ML estimates for real and hypothetical materials

Within ML-DFT (r2SCAN), PdSn on CdZnTe2(110) is found to have a γ<sub>int</sub> of 0.77 J m-2. Within ML-DFT (r2SCAN), GaAs(100) covered by HfNi<sub>2</sub>Ga is found to have a γ<sub>int</sub> of 0.70 J m-2. AlGaN<sub>2</sub>(0001) covered by AuCu was studied in ML-DFT (r2SCAN), where its γ<sub>int</sub> equals 1.37 J m-2. Within ML-DFT (r2SCAN), AlSb(001) covered by CoSi is found to have a γ<sub>int</sub> of 1.54 J m-2.